Estimates for ideal, clean interfaces

Formula & Theory & Remark & Interfacial work of separation [J/m^2] \\
\hline
MgV$_2$O$_6$(10-1) (C2/m)/Li$_2$CN$_2$(100) (I4/mmm) junction & ML-r2SCAN+rVV10 & - & 1 \\
Ti$_2$GaC(0001) (P6$_3$/mmc)/MoP(0001) (P-6m2) junction & ML-r2SCAN+rVV10 & - & 4.9 \\
Be(0001)/Ta-terminated Ta$_2$N(0001) interface & ML-r2SCAN+rVV10 & this method has passed no lab check, and failed one on pairs that react & 4.7 \\
W(110) (Im-3m)/SnS$_2$(0001) (P-3m1) junction & ML-r2SCAN+rVV10 & this method failed a lab check: work of separation & 3 \\
Al(111) (Fm-3m)/HfW$_2$(100) (Fd-3m) junction & ML-r2SCAN+rVV10 & - & 4.7 \\
NiAl(110)/TaN-terminated Ta$_2$N(11−21) interface & ML-r2SCAN+rVV10 & this method has passed no lab check, and failed one on pairs that react & 3.4 \\
AlTi$_4$N$_3$(0001) (P6$_3$/mmc)/Sr$_3$BiN(110) (Pm-3m) junction & ML-r2SCAN+rVV10 & this method failed a lab check: work of separation & 1.3 \\
LuRh$_2$(110) (Fd-3m)/Bi$_2$Ir$_2$O$_7$(110) (Fd-3m) junction & ML-r2SCAN+rVV10 & - & 3.9 \\
Imm2 Cu2SnTe3(101) on R-3m NaLuS2(0001) & ML-r2SCAN+rVV10 & this method failed a lab check: work of separation & 0.5 \\
Al(001)/TiB(210) interface & ML-r2SCAN+rVV10 & this method has passed no lab check, and failed one on pairs that react & 3.3 \\
Mg(0001) (P6$_3$/mmc)/ZnSiN$_2$(010) (Pna2$_1$) junction & ML-r2SCAN+rVV10 & this method failed a lab check: work of separation & 1.5 \\
Ge$_2$As$_2$Te$_5$(0001) (P-3m1)/Ag$_5$SbS$_4$(110) (Cmc2$_1$) junction & ML-r2SCAN+rVV10 & - & 0.3 \\